Neural-network predictions for possibly hypothetical materials:

* PtBi2 on a c-BN(110) substrate: ML-r2SCAN with HSE06 band edges (remark: this method failed a lab check) n-type Schottky barrier 2.23 eV
* monolayer antimonene on Pt3Sn(111): ML-r2SCAN+rVV10 unrelaxed W_sep 1.66 J m⁻²
* glassy Te45S36Ge10Sb9: ML-r2SCAN+rVV10 (remark: a learned potential made the glass) density (d) 4.57 g/cm3
* V2Se2O9 (space group P2_1/c), oxygen-site vacancy (v_O), in the growth limit that most favours this defect: ML-r2SCAN with HSE06 band edges (remark: further charges may be stable) defect formation energy with EF halfway between the VBM and CBM 0.43 eV
* TiCa3O5 (space group P4/nmm): ML-r²SCAN rigidity modulus 55 GPa
* Ni(111)/WS2 monolayer contact: ML-r2SCAN+rVV10 unrelaxed W_sep 1.23 J m⁻²
* K3In4TeH18Pb6Cl (space group Pm): ML-HSE estimated band gap 1.20 eV
* Zr in Rh at 650 K: ML-r²SCAN ΔG_seg (bulk → GB) -0.55 eV
* glassy Te43Ge41In16: ML-r2SCAN with HSE06's shift (remark: a learned potential made the glass; this method failed a lab check) estimated optical band gap Eg from the Tauc plot 0.29 eV
* glassy SiO2-MgO-Al2O3-La2O3 (molar ratio 69.2:22.7:4.3:3.8): ML-r²SCAN (remark: a learned potential made the glass) form. energy -3.00 eV/atom
* MgMnLa2As2O2 (space group P-4m2), (Mg_Mn + Mn_Mg) defect complex, charge: 0: ML-r²SCAN formation energy of a pair of neighbouring anti-site defects 0.13 eV
* Ba3Th2MgTe6S5 (space group P1): ML-r2SCAN+rVV10 (remark: without LO-TO splitting) ω_max(Γ) 352 cm-1